| formula | space group | system | method | remark | transition level above valence band (0/-1) [eV] |
|---|---|---|---|---|---|
| BaMg5As4 | P-3m1 | As-site C | ML-r2SCAN with HSE06 band edges | further charges may be stable | 0.05 |
| TlSr2SbO6 | P21/c | vacancy on the O sublattice | ML-DD-RSH-CAM | further charges may be stable | 3.46 |
| BaSnSe3O9 | P-6c2 | O-site C | ML-r2SCAN with HSE06 band edges | further charges may be stable | 3.43 |
| BMoO4Cl | C2/m | O antisite on the Cl site | ML-HSE | further charges may be stable | 1.97 |